{"compound": "Zr3SeS5", "space_group": "P31m, no. 157", "system": "H_i center", "method": "ML-r²SCAN+rVV10 with HSE06 band edges", "remark": "further charges may be stable", "(+/0) thermodynamic transition level above the valence band edge [eV]": 1.45}
{"compound": "Rb2AgNbS4", "space_group": "Fddd", "system": "interstitial S", "method": "ML-r²SCAN+rVV10 with HSE06 band edges", "remark": "further charges may be stable", "(+/0) thermodynamic transition level above the valence band edge [eV]": 0.21}
{"compound": "NiCdO2", "space_group": "Pna21, no. 33", "system": "F_O center", "method": "ML-r²SCAN with HSE06 band edges", "remark": "further charges may be stable", "(+/0) thermodynamic transition level above the valence band edge [eV]": 1.58}
{"compound": "Sc2Se3", "space_group": "C2/m, no. 12", "system": "F_Se center", "method": "ML-r²SCAN with HSE06 band edges", "remark": "further charges may be stable", "(+/0) thermodynamic transition level above the valence band edge [eV]": 1.38}
{"compound": "VBa2N3", "space_group": "Cmce, no. 64", "system": "Pd_N center", "method": "ML-hybrid DFT (HSE06)", "remark": "further charges may be stable", "(+/0) thermodynamic transition level above the valence band edge [eV]": 1.14}
{"compound": "cubic W2ZrO8", "space_group": "P213, no. 198", "system": "H_i center", "method": "ML-r²SCAN with HSE06 band edges", "remark": "further charges may be stable", "(+/0) thermodynamic transition level above the valence band edge [eV]": 3.98}
{"compound": "La3AlO6", "space_group": "Cmc21", "system": "Si on Al's site", "method": "ML-hybrid DFT (HSE06)", "remark": "further charges may be stable", "(+/0) thermodynamic transition level above the valence band edge [eV]": 5.15}
{"compound": "LiZn2InTe4", "space_group": "I-42m", "system": "In on Zn's site", "method": "ML-hybrid DFT (HSE06)", "remark": "further charges may be stable", "(+/0) thermodynamic transition level above the valence band edge [eV]": 1.99}